Estimates for ideal, clean interfaces

According to ML-predicted r2SCAN+rVV10, BaAgP(10-10) (P63/mmc) on an AgBr(100) (Fm-3m) substrate has an ideal work of separation (W_sep) of 0.9 J m-2.